These calculated values have been blurred a little, so none is exact.

Within the approximate r2SCAN+rVV10 with HSE06 band edges approximation, the valence offset (film less substrate) for Pnma MoO3(100) on P63mc GaN(11-20) takes the value -1.64 eV.
For PrOBr(001) [P4/nmm]/NdSF(001) [P4/nmm] (remark: 4f levels left out), the approximate r2SCAN+rVV10 with HSE06 band edges valence offset (film less substrate) is -0.5 eV.
Note that the approximate r2SCAN+rVV10 with HSE06 band edges valence offset (film less substrate) for AlGaN₂(100) [Pmc2₁] [wurtzite (11-20)]/MgTi₂O₅(110) [Cmcm] is 1.89 eV.
Question: For CuAlS₂(110) [I4̄2d]/HfS₃(001) [P2₁/m], what is the valence offset (film less substrate) in approximate r2SCAN+rVV10 with HSE06 band edges? Answer: 1.26 eV.
The approximate r2SCAN+rVV10 with HSE06 band edges prediction for the valence offset (film less substrate) of P21/m V2O5(001) on P42/nmc HfO2(101) is -1.63 eV.
Entry for Ca₄P₂O(001) [I4/mmm]/TiO₂(100) [P4₂/mnm]: approximate r2SCAN+rVV10 with HSE06 band edges valence offset (film less substrate) = about 2.4 eV.
When BaZnO₂(011̄2) [P3₁21]/BaTiO₃(110) [P4mm] is treated with approximate r2SCAN+rVV10 with HSE06 band edges, the valence offset (film less substrate) is 0.3 eV.
According to approximate r2SCAN+rVV10 with HSE06 band edges, the valence offset (film less substrate) for MgMoN₂(0001) [P6₃/mmc]/BN(0001) [P6₃/mmc] equals about 4.68 eV.
Checked the approximate r2SCAN+rVV10 with HSE06 band edges valence offset (film less substrate) for MgTe₂(100) [Pa3̄]/CaO₂(001) [I4/mmm] and got about 1.74 eV.
For the valence offset (film less substrate) of K₂HgO₂(001) [I4/mmm]/Sc₂Si₂O₇(110) [C2/m], approximate r2SCAN+rVV10 with HSE06 band edges yields 1.5 eV.
The approximate r2SCAN+rVV10 with HSE06 band edges valence offset (film less substrate) for BaSrTi₂O₆(100) [I4mm] [perovskite (110)]/BiAlO₃(112̄0) [R3c] is about -0.48 eV.
For TaVO₅(101) [Pnma]/C(100) [Fd3̄m], we find the approximate r2SCAN+rVV10 with HSE06 band edges valence offset (film less substrate) to be -1.9 eV.
Within approximate r2SCAN+rVV10 with HSE06 band edges, the valence offset (film less substrate) for SrGd₂O₄(001) [Pnma]/Ag₂O₃(010) [Fdd2] (remark: 4f levels left out) comes to -0.18 eV.
For reference, the approximate r2SCAN+rVV10 with HSE06 band edges valence offset (film less substrate) for Ca₄As₂O(001) [I4/mmm]/Ba₃P₁₄(010) [P2₁/c] is about 0.40 eV.
Note on GaAs(100) [F4̄3m]/SrBi₂Ta₂O₉(100) [Cmc2₁]: valence offset (film less substrate) with approximate r2SCAN+rVV10 with HSE06 band edges is about 2.40 eV.
Q: What is the approximate r2SCAN+rVV10 with HSE06 band edges valence offset (film less substrate) for Ag₂O(110) [Pn3̄m]/BaTiO₃(112̄0) [R3m]? A: 1.46 eV.
[approximate r2SCAN+rVV10 with HSE06 band edges] The valence offset (film less substrate) for Pmc21 AlGaN2(010) [wurtzite (10-10)] on I-42d AgGaSe2(103) is -1.05 eV.
